The numbers that follow are not calculations or measurements: all are machine-learned estimates of what the specified method would give. Some random noise has been added.

At the ML-predicted HSE06 level, the Eb (energy cost of separating the pair) for neutral pair from neutral constituents for a complex of an Al interstitial defect and Cl on a lattice site in Si-I is 3.14 eV.
Result for a single Bi atom replacing Si located at the Si(110)/Hf2Cu boundary (remark: an idealized interface), ML-predicted r²SCAN level, segregation energy (energy change on moving the dopant from inside the semiconductor to its most stable interface site): -1.20 eV.
At the ML-predicted HSE06 level, the binding energy Eb (neutral defects, isolated defects minus complex) for Pt on Ge's site next to Zr on Ge's site in diamond-cubic Ge (Fd-3m) is 1.6 eV.
The ML-predicted r²SCAN number for the film-substrate work of separation (including relaxation, with the impurity remaining on the surface where it is more stable) of Re(0001) on monoclinic tungsten trioxide-type WO3(010) with 13.5 atoms/nm² of B where the two meet (remark: not checked against measurements) is 0.46 J/m².
ML-predicted HSE06 | a pair of adjacent defects in ML MoS2 comprising one O atom adsorbed on the sheet and an added Zr atom on top of the layer | defect-pair binding energy (all species neutral, positive for attraction) | 3.6 eV
What does ML-predicted HSE06 give for the E_bind (positive means attraction) for neutral defects of the Sc–Au complex (Sc_i–Au_Si) in zinc-blende GeSi (F-43m, ordered alloy phase)? 2.5 eV.
At the ML-predicted HSE06 level, the binding energy (positive if they attract) (between neutral defects) for the complex formed by an interstitial Cu atom and an interstitial Zn atom in rutile SnO2 (P42/mnm, No. 136) is 0.18 eV.
As for interstitial Mn next to interstitial vanadium in diamond-cubic Ge (Fd-3m), the binding energy (positive if they attract) (between neutral defects) with ML-predicted HSE06 comes out at 2.6 eV.
ML-predicted r2SCAN+rVV10 predicts the relaxed interfacial work of separation for Ag(001) on olivine-type BeAl2O4(100) with a sheet density of 2.1e14 Cl atoms per cm² trapped beneath the film (remark: this method failed a lab check: a work of adhesion's change between two substrates) to be 0.96 J/m².
This section concerns a monovacancy with two Al substituted in its first shell in silicon (Si) after capturing interstitial Hf, whose trap binding energy (last interstitial only, all species neutral, positive if trapped) in ML-predicted HSE06 is 2.4 eV.
Note that the ML-predicted r²SCAN dopant segregation energy for Te on a host lattice site at the boundary between Si(111) and a film of Hf5Si3 (remark: an idealized interface) is -1.71 eV.
